# Approximate values from a learned model for known or invented materials (not first-principles results)

SnCoSbO6 (space group P4_2nm)
functional: ML-r2SCAN+U
ΔH_f: -1.61 eV/atom

IrAu2B2 (space group P4/mbm), (201) surface plane
functional: ML-r²SCAN
work function: 5.18 eV

CdIn5Sn2O12 (space group R3), neutral O vacancy, O-rich
functional: ML-r²SCAN
energy of formation: 3.17 eV

Ta2Li3K3As8 (space group C2/c)
functional: ML-r2SCAN+rVV10
rigidity modulus: 14.1 GPa

Ga6Zn4Ge3Si7N20 (space group Pm), carriers: electrons
functional: ML-HSE06 with spin-orbit coupling where it matters
m_e*: 0.54 m_0

Ga2O3-MgO-Y2O3 glass (molar ratio 40.6:55.1:4.3)
functional: ML-r²SCAN
remark: a learned potential made the glass
estimated band gap including tail states: 3.32 eV

In2Mg5S8 (space group I-4m2)
functional: ML-HSE
estimated band gap: 2.95 eV

LaSi2/ZnS(110) contact
functional: ML-r2SCAN with HSE06 band edges
remark: this method failed a lab check
electron injection barrier: 1.17 eV

Ga2SiS5 (space group C2/m)
functional: ML-r2SCAN+rVV10
compression modulus: 29.5 GPa

Zn2Cu5Ni (space group I4/mmm)
functional: ML-DFT-LDA
ΔH_f: -0.11 eV/atom

amorphous Si59Ca41 oxynitride with 32% N
functional: ML-r²SCAN
remark: a learned potential made the glass
DC dielectric constant: 9.8

Pt2Si/GaAs(100) contact
functional: ML-r2SCAN with HSE06 band edges
remark: this method failed a lab check
electron injection barrier: 0.75 eV

amorphous Si55Ge36Ca9 oxide
functional: ML-r2SCAN+rVV10
remark: a learned potential made the glass
mass density ρ_m: 2.90 g/cm³

Al8Fe4Nd (space group I4/mmm)
functional: ML-r²SCAN
Drude plasma energy ħΩ_p: 3.66 eV

Pnnm Pd2B(010) on F-43m ScPtSb(100)
functional: ML-r2SCAN+rVV10 with HSE06 band edges
remark: this method failed a lab check
electron injection barrier: 0.90 eV

BiSn2La4 (space group I-42d)
functional: ML-r²SCAN
Drude plasma energy ħΩ_p: 1.35 eV

Lu5Si3/Si(110) contact
functional: ML-r²SCAN
interface energy: 0.83 J/m2

MgCu2/6H-SiC(0001) contact
functional: ML-r²SCAN
interface energy: 1.59 J/m2

NiScC2 (space group P4/nmm)
functional: ML-r²SCAN
rigidity modulus: 100 GPa

Pt2H10MgN8O4 (space group P21/c)
functional: ML-r2SCAN+rVV10
estimated band gap: 2.47 eV

In(001)–1L phosphorene interface
functional: ML-r2SCAN+rVV10 with HSE06 band edges
remark: this method failed a lab check
electron injection barrier: 0.35 eV

monolayer MoS2 on NiTe2
functional: ML-r2SCAN+rVV10 with HSE06 band edges
remark: this method failed a lab check
electron injection barrier: 0.54 eV

ZnCdSe2 (space group P-4m2), point defect Dy_Cd
functional: ML-HSE
remark: further charges may be stable; 4f levels left out
donor level (+/0) above E_v: 1.84 eV

Ge/Si0.03125Ge0.96875 on GaAs(001)
functional: ML-HSE06 with spin–orbit coupling
remark: this method failed a lab check
CBO (second layer relative to the first layer): 0.00 eV